Values estimated by a neural network for real and hypothetical materials (not first-principles results).

Compound & Space group & Functional & Result \\
\hline
AlK$_{5}$O$_{4}$ & Pbca & ML-HSE06, on the structure from r2SCAN & ε$_{∞}$ (HSE06) 2.5 \\
Ba$_{2}$BiNd$_{2}$O$_{15}$Ti$_{4}$ & R$\bar{3}$ & ML-r2SCANh & high-frequency relative permittivity 5.6 \\
O$_{7}$SrU$_{2}$ & I4$_{1}$/amd & ML-HSE06 & high-frequency relative permittivity 4.0 \\
As$_{3}$O$_{20}$Rb$_{15}$Sb$_{2}$ & Pnma & ML-r²SCAN & high-frequency relative permittivity 2.7 \\
CdGa$_{4}$O$_{11}$SrTe & Imm2 & ML-r²SCAN & high-frequency relative permittivity 3.7 \\
Ca$_{2}$CdO$_{9}$Ti$_{3}$ & P4/ncc & ML-r2SCANh & high-frequency relative permittivity 5.3 \\
HO$_{5}$STm & Cc & ML-r²SCAN & high-frequency relative permittivity 2.9 \\
Ba9Sr3Tl4Te14S6 & P212121 & ML-r2SCAN and r2SCAN+rVV10 & high-frequency relative permittivity 8.0 \\
GaP3N6 & P43212 & ML-r2SCAN and r2SCAN+rVV10 & high-frequency relative permittivity 4.4 \\
Ba$_{11}$O$_{30}$PdRu$_{6}$Sc$_{2}$ & Pnma & ML-HSE06 & high-frequency relative permittivity 5.7 \\
tantalum dioxyfluoride (TaO$_{2}$F) & R$\bar{3}$m & ML-HSE06, on the structure from r2SCAN & ε$_{∞}$ (HSE06) 3.4 \\
AgLa$_{3}$O$_{5}$ & Pbca & ML-r2SCAN and HSE06 & high-frequency relative permittivity 4.2 \\
SrCdHf2O6 & R3 & ML-r²SCAN & ε$_{∞}$ (r2SCAN) 4.2 \\
Ca$_{3}$Mn$_{3}$Nb$_{2}$O$_{24}$S$_{3}$Sc$_{2}$ & P$\bar{1}$ & ML-r²SCAN & high-frequency relative permittivity 3.6 \\
Ge4H7LiO2 & P21/c & ML-HSE06 & high-frequency relative permittivity 3.6 \\
CdMg$_{2}$Mo$_{4}$S$_{14}$Zn & C2 & ML-HSE06 & high-frequency relative permittivity 6.4 \\